ML-r²SCAN+U predicts that LaMoBr4 (lanthanum molybdenum bromide) (C2/c) has a hole effective mass of 4.3 m0.